{"formula": "Ba₂Cu₁₁Ir₂Se₆Br₆O₂₈", "sg": "P1̄", "xc": "ML-r2SCAN+rVV10 shifted to the HSE06 gap", "estimated offset of the absorption onset above the band gap [eV]": 0.080}
{"formula": "Be2NiMnAl2O8", "sg": "P21/m", "xc": "ML-r2SCAN+U shifted to the HSE06 gap", "estimated offset of the absorption onset above the band gap [eV]": 0.148}